Estimates for ideal, clean interfaces

tetragonal PrOI(001) covered by cubic LaPb3(110) by estimated r2SCAN+rVV10 (remark: this method failed a lab check: work of separation) => work of separation 0.3 J/m²